According to ML-hybrid DFT (HSE06), BeZnSi2As4 (space group I-4) has a reflectivity below the band gap of 0.269.